Estimates, from a fitted model

# ML-estimated atomic volume Ω [Å³]; ML-estimated enthalpy of formation ΔH_f [eV/atom]; ML-estimated shear modulus μ [GPa]; ML-estimated highest Raman-active frequency [cm⁻¹]; ML-estimated bulk modulus [gigapascals]
GdNdO3: 15.0 -3.76 68 592 140
GdZrAl4 (P6/mmm): 19.3 -0.58 72 358 90
Sr2Te4H6O4F: 16.7 -1.31 12.8 2397 29
Zr9Fe2B4: 16.5 -0.52 74 490 140
MoS1.9Se0.1: 17.8 -0.97 39.9 467 55
KFeC3SO4: 18.4 -1.09 11.3 1758 27
CeSbPd2: 21 -0.95 30.7 173 100
Nd2Cd3Ge6: 22 -0.42 36.3 227 73
Ag2SiMgSe4: 24 -0.63 14.8 426 52
TlBrO4: 16.9 -0.24 12.2 830 26
BaAlSnO4(OH): 12.4 -2.56 53 1653 90
Pr9Sb16Cl3: 28 -1.21 30.3 211 67
La2Cr2I: 27 -0.46 19.7 220 42
C8H4Ag3IN8: 14.7 0.31 5.7 3178 15
Sr2LuSbS6: 24 -1.65 26.9 360 54
Mg0.38Mn0.02In0.18Fe0.42CO3: 10.1 -1.87 49.7 1459 120